| Compound | Space group | Method | Enthalpy of formation [eV/atom] |
|---|---|---|---|
| BaPdPt3 | I4mm | ML-r2SCAN | -0.54 |
| tetragonal Bi₂VTe₅ | No. 123 | ML-r2SCAN+rVV10 | -0.16 |
| tetragonal Cu₂VInSe₄ | No. 121 | ML-r2SCAN | -0.54 |
| K2Rb3Cu5Cl20 | P-42c | ML-r2SCAN+rVV10 | -1.19 |
| Sc2GaAl | C2/m | ML-r2SCAN | -0.55 |
| orthorhombic BaAuSb₂ | No. 62 | ML-r2SCAN+rVV10 | -0.72 |
| MgPtLi | I-4c2 | ML-r2SCAN+rVV10 | -0.62 |
| orthorhombic Ti₂Ni₂Au | No. 63 | ML-r2SCAN | -0.42 |